Estimated by a model fitted to DFT

Q: What does ML-predicted HSE06 give for the first-neighbour pair formed by the Se-on-O substitution and interstitial Li in corundum (Al2O3)?
A: The binding energy (positive if they attract) (Se_O(0) + Li_i(-1) → Se_O–Li_i(-1)) is 0.73 eV.

Q: What does ML-estimated HSE06 give for Ga on Si's site next to interstitial Cl in diamond cubic Si?
A: The energy released by the reaction Ga_Si(-1) + Cl_i(+1) → Ga_Si–Cl_i(0) is 0.76 eV.

Q: What does surrogate HSE06 give for the Al_Si-F_C pair in 4H-SiC?
A: The complex binding energy for total charge 0 is 1.39 eV.

Q: What does ML-HSE06 give for a complex of C replacing a P atom and Hf at an In site in zinc-blende InP?
A: The binding energy of the neutral pair is 1.77 eV.

Task: estimate the ML-HSE06 result for nickel on the gallium site beside boron at a gallium site in wurtzite GaN.
Answer: binding energy (positive if they attract) (B_Ga(0) + Ni_Ga(+1) → B_Ga–Ni_Ga(+1)) 0.3 eV

Q: What does surrogate HSE06 give for Re in place of one Ti atom paired with a W atom occupying a Sr site in antiferrodistortive SrTiO3?
A: The binding energy (positive if they attract) (Re_Ti(+3) + W_Sr(+3) → Re_Ti–W_Sr(+6)) is -0.18 eV.

Q: What does ML-estimated HSE06 give for the Y_Zr-V_Zr complex in monoclinic ZrO2 (P21/c)?
A: The fixed-charge binding energy (q = -1) is 0.34 eV.

Task: estimate the surrogate HSE06 result for a single Sr atom replacing Zr directly beside an interstitial Co atom in HfZrO4 (Pc) (an ordered alloy).
Answer: association energy for Sr_Zr(-2) + Co_i(+1) → Sr_Zr–Co_i(-1) 0.63 eV

Task: estimate the surrogate HSE06 result for Cd on the Si site next to substitutional Hf on the Si sublattice in α-quartz SiO2.
Answer: binding energy (positive if they attract) (Cd_Si(-1) + Hf_Si(0) → Cd_Si–Hf_Si(-1)) 0.34 eV

Task: estimate the surrogate HSE06 result for Si at a Cd site next to a Li_i interstitial in zinc-blende CdTe (F-43m).
Answer: binding energy associated with Si_Cd(0) + Li_i(+1) → Si_Cd–Li_i(+1) 0.26 eV

Task: estimate the ML-HSE06 result for C on O's site next to Na on Hf's site in HfO2 (Pca21).
Answer: binding energy (positive if they attract) (between neutral defects) 7.64 eV

Task: estimate the ML-predicted HSE06 result for the P_As-Fe_i complex in cubic GaAs.
Answer: binding energy evaluated at mid-gap 0.08 eV